These notes report only estimates from a machine-learned model of what the named methods would give, not calculations or measurements. Some random noise has been added.

The surrogate r2SCAN prediction for the interfacial work of separation (both surfaces relaxed, impurity retained by the one that binds it more strongly) of the Au(001)/delafossite-type PtCoO2(01-12) junction incorporating titanium at a dose of 4.6e14 cm^-2 (remark: not checked against measurements) is 2.26 J m⁻².
Method: surrogate HSE06; property: incremental binding energy (separate cluster and interstitial minus the combined complex, all neutral); structure: a cluster of four Zn substituted next to a vacancy in diamond cubic silicon after capturing the sulfur interstitial; value: 4.77 eV.
The value we adopt for the surrogate r2SCAN interfacial segregation energy of carbon substituting for Si where Mo3Ge (A15) meets Si(110) (remark: an idealized interface) is about -0.3 eV.
Q: What is the surrogate HSE06 total cluster binding energy for the vacancy-dopant cluster TeSn2V in Ge (remark: all defects neutral)? A: 3.60 eV.
Q: What is the surrogate r2SCAN minimum segregation energy (interface minus semiconductor interior, at the most favourable site) for an interface between Lu and Si(110) containing the S_Si substitutional defect (remark: an idealized interface)? A: about -4.45 eV.
Within surrogate HSE06, the association energy (energy released on pairing, with all species neutral) for a complex of one hydrogen atom adsorbed on the sheet and an added lithium atom on top of the layer at nearest-neighbour separation in monolayer WS2 comes to about 1.2 eV.
Going by surrogate r2SCAN, the segregation energy (minimum dopant energy over interface sites minus its energy within the semiconductor) for selenium on a host lattice site at the junction of YSb (rock salt) and Ge(001) (remark: an idealized interface) should be about -3.4 eV.
The surrogate r2SCAN value of the dopant segregation energy (best interface site relative to the semiconductor interior, negative if the interface is preferred) for the HfSn/Ge(001) interface with arsenic occupying one Ge site (remark: an idealized interface) is about -1.55 eV.
For Pd(001) on HfO2(-111) (baddeleyite type) with silicon at a coverage of 3/4 ML where the two meet (remark: not checked against measurements), the impurity-modified work of separation expected from surrogate r2SCAN is 1.0 J m⁻².
[surrogate r²SCAN+rVV10] The relaxed separation work for the Sn(100)/rhombohedral MoB2-type MoB2(10-14) stack with oxygen at 9.6 atoms per nm² between the layers (remark: this method has passed no lab check, and failed one on pairs that react) is 1.1 J m⁻².
If you need the association energy (energy cost of separating the pair) for neutral pair from neutral constituents for As on Si's site next to interstitial H in α-quartz SiO2 (P3221), surrogate HSE06 gives 2.3 eV.
